Estimated by a model fitted to DFT

N on O's site next to Sn on Hf's site in monoclinic HfO2 (P21/c) was studied in ML-estimated HSE (remark: shallow levels aren't counted), where its transition level ε(2+/3+) measured from the VBM equals 1.4 eV. Within ML-predicted HSE, K_W-Be_W in 2H-WSe₂ (remark: shallow levels aren't counted) is found to have a transition level ε(0/+) measured from the VBM of 0.21 eV. Within ML-predicted HSE, P_O-Ba_Zr in baddeleyite (ZrO₂) is found to have a binding energy (Fermi level in the middle of the gap, energy cost of separating the pair) of 2.23 eV. Within ML-estimated HSE, Cᵢ-Ga_Ge in Ge-I is found to have a binding energy (neutral pair from neutral constituents, energy cost of separating the pair) of 0.88 eV. Within ML-estimated HSE, migration of the C interstitial in SiO₂ (#154) (α-quartz, q=+2) is found to have a migration barrier of 1.6 eV. Mo_Si-Cl_C in 4H-SiC was studied in ML-predicted HSE, where its binding energy (Fermi level at the valence band maximum, energy cost of separating the pair) equals -1.37 eV. Within surrogate HSE, Y_Si-P_Zr in ZrSiO₄ (#141) (remark: shallow levels aren't counted) is found to have a transition level ε(2−/0) measured from the VBM of 4.96 eV. Mo on Ga's site next to Sr on Ga's site in wurtzite GaN (P63mc) was studied in ML-predicted HSE, where its binding energy (neutral pair from neutral constituents, energy cost of separating the pair) equals 2.53 eV. Within ML-predicted HSE, Liᵢ-P_Si in diamond cubic Si is found to have a binding energy (Fermi level at the conduction band minimum, energy cost of separating the pair) of -0.01 eV. Within ML-HSE, Ti_In-Se_O in bixbyite In₂O₃ (#206) is found to have a binding energy (neutral pair from neutral constituents, energy cost of separating the pair) of 0.14 eV. Within surrogate HSE, Kᵢ-Al_B in BN (#216) is found to have a binding energy (neutral pair from neutral constituents, energy cost of separating the pair) of 0.1 eV. Migration of the B interstitial in MgO (#225) (rock-salt, q=+1) was studied in ML-estimated r²SCAN, where its migration barrier equals 2.03 eV. O_Sb-N_Sb in cubic GaSb was studied in ML-estimated HSE (remark: shallow levels aren't counted), where its transition level ε(−/0) measured from the VBM equals 0.43 eV. W_Hf-Li_Zr in HfZrO₄ (#7) (ordered alloy phase) was studied in surrogate HSE, where its binding energy ((Li_Zr-W_Hf)⁶⁻ formed from Li_Zr³⁻ + W_Hf³⁻, energy cost of separating the pair) equals -1 eV. Interstitial vanadium complexed with a Hf atom occupying a La lattice site in hexagonal La₂O₃ was studied in ML-estimated HSE, where its binding energy (neutral pair from neutral constituents, energy cost of separating the pair) equals 1 eV. Within surrogate HSE, Nᵢ-I_N in wurtzite AlN (#186) (remark: shallow levels aren't counted) is found to have a transition level ε(+/2+) measured from the VBM of 0.87 eV.